Estimated by a model fitted to DFT

ML-estimated r2SCAN+rVV10 run on film of Sb(0001) on TiAl3(112) finished: separation work = 1.09 J/m^2
ML-estimated r2SCAN+rVV10 run on film of ZrB12(110) on DyH2(110) finished: separation work = 3.29 J/m^2
ML-estimated r2SCAN+rVV10 run on R32 Ni3S2(01-12) on I4/mcm Ta2B(001) finished: separation work = 3.95 J/m^2
ML-estimated r2SCAN+rVV10 run on Pnma PtSi(100) on Pm-3m PrMg(110) finished: separation work = 3.05 J/m^2
ML-estimated r2SCAN+rVV10 run on R-3m MoB2(10-14) on P63/mmc ScTe(10-11) finished: separation work = 2.23 J/m^2
ML-estimated r2SCAN+rVV10 run on film of Rh(111) on ZrGe(010) finished: separation work = 4.18 J/m^2
ML-estimated r2SCAN+rVV10 run on film of Ti2GaC(0001) on TbZn(111) finished: separation work = 3.24 J/m^2
ML-estimated r2SCAN+rVV10 run on film of Sr3SiO(010) on Y2Ti2O7(100) finished: separation work = 2.32 J/m^2
ML-estimated r2SCAN+rVV10 run on film of TaMoN(001) on Si(110) (remark: this method failed a lab check: work of separation) finished: separation work = 1.6 J/m^2
ML-estimated r2SCAN+rVV10 run on film of CoGa(110) on ZrAl3(001) finished: separation work = 3.2 J/m^2
ML-estimated r2SCAN+rVV10 run on film of Zr5Ge3(10-10) on CuAu3(100) finished: separation work = 3.67 J/m^2
ML-estimated r2SCAN+rVV10 run on F-43m AlAs(100) on Fm-3m RbF(100) finished: separation work = 0.91 J/m^2
ML-estimated r2SCAN+rVV10 run on film of AgIn5Se8(001) on SrCN2(01-12) finished: separation work = 0.41 J/m^2
ML-estimated r2SCAN+rVV10 run on film of Sb2Te(0001) on YAg(110) finished: separation work = 1.74 J/m^2
ML-estimated r2SCAN+rVV10 run on CuPd(110)/VN(110) interface (remark: this method has passed no lab check, and failed one on pairs that react) finished: ideal work of separation (W_sep) = 3.13 J/m^2
ML-estimated r2SCAN+rVV10 run on film of TiS3(10-1) on SiO2(001) (P4_12_12) finished: separation work = 0.88 J/m^2
ML-estimated r2SCAN+rVV10 run on film of rhombohedral Al2O3(01-12) on K2S(110) finished: separation work = 0.64 J/m^2
ML-estimated r2SCAN+rVV10 run on film of IrSi(011) on FeP2(010) (remark: this method failed a lab check: work of separation) finished: separation work = 2.44 J/m^2
ML-estimated r2SCAN+rVV10 run on film of Ta2Se(001) on PbS(100) (remark: this method failed a lab check: work of separation) finished: separation work = 0.4 J/m^2
ML-estimated r2SCAN+rVV10 run on film of MgO(100) on ScBO3(10-14) finished: separation work = 0.76 J/m^2
ML-estimated r2SCAN+rVV10 run on film of Sr2Ge(001) on AlPO4(0001) finished: separation work = 2.2 J/m^2
ML-estimated r2SCAN+rVV10 run on film of ScSb(100) on Ba3Nb2O8(01-12) (remark: this method failed a lab check: work of separation) finished: separation work = 0.89 J/m^2
ML-estimated r2SCAN+rVV10 run on film of Sm(0001) on PrCd(110) finished: separation work = 2.01 J/m^2
ML-estimated r2SCAN+rVV10 run on R-3m Bi(0001) on Pm-3n V3Sb(111) finished: separation work = 1.99 J/m^2